Calculated results with some random noise added

We ran approximate HSE06 on La on Hf's site next to a vacancy of O in HfO2 (space group Pca21) and found that its binding energy of the neutral pair is 4.13 eV. When one Ga atom in place of a host Si atom immediately neighbouring C occupying one Si site in 4H-SiC is calculated with approximate HSE06, the binding energy, neutral complex from neutral partners is 0.36 eV. When Al on Zr's site next to C on O's site in monoclinic ZrO2 is calculated with approximate HSE06 (remark: the host may rearrange around Al_Zr–C_O(+5); Al_Zr–C_O(+5) may not be converged), the +5/+3 ionization level above the VBM is 2.45 eV. We ran approximate HSE06 on the 1NN complex of Li occupying one Ga site with the As_N substitutional defect in wurtzite GaN (remark: As_N–Li_Ga(+4) can rearrange into a lower defect; As_N–Li_Ga(+4) may not be converged; As_N–Li_Ga can rearrange into a lower defect; a lower state of As_N–Li_Ga(+4) may be missing) and found that its binding energy for As_N(+1) + Li_Ga(+1) + 2 h⁺ → As_N–Li_Ga(+4) is 4 eV. We ran approximate HSE06 on N on Si's site next to S on Si's site in diamond cubic Si and found that its binding energy (positive if they attract) (N_Si(0) + S_Si(0) → N_Si–S_Si(0)) is 2.66 eV. When the Si_Al-V_O pair in α-Al2O3 is calculated with approximate HSE06 (remark: Si_Al–v_O(-3) can rearrange into a lower defect; Si_Al–v_O can rearrange into a lower defect), the ε(-2/-3) above the valence band maximum is 7.04 eV. We ran approximate HSE06 on the Sn_In-V_In complex in bixbyite In2O3 (remark: the host may rearrange around Sn_In–v_In(+2); the host may rearrange around Sn_In–v_In(+1)) and found that its transition level above valence band (+2/+1) is 0.51 eV. When N on O moving with a neighbouring V_O with charge +1 in SiO2 (space group P3221) (α-quartz) is calculated with approximate HSE06 (remark: r2SCAN's barrier changed by -0.33 eV from the smaller supercell to the larger, so it may not be converged in the cell's size; In r2SCAN a form with the empty site further from the guest, or the host further rearranged, lies up to 1.1 eV below the lowest compact form; The r2SCAN search in 72 sites also met a path whose top is at only about 3.4 eV), the rate-limiting migration barrier (in all three dimensions) is 3.76 eV. When Sn in interstitial configuration with charge +2 in GeO2 (rutile) is calculated with approximate r2SCAN (remark: r2SCAN's barrier changed by -0.31 eV from the smaller supercell to the larger, so it may not be converged in the cell's size; In r2SCAN, at the highest saddle, a mostly filled level lies 0.25 eV above the host's conduction edge, so with that method's gap the defect may not hold this charge there), the migration energy (within the (0 0 1) plane) is 3.31 eV. When the Be_Ga-In_Ga complex in β-Ga2O3 (space group C2/m) is calculated with approximate HSE06, the association energy for Be_Ga(0) + In_Ga(0) → Be_Ga–In_Ga(0) is 0.51 eV.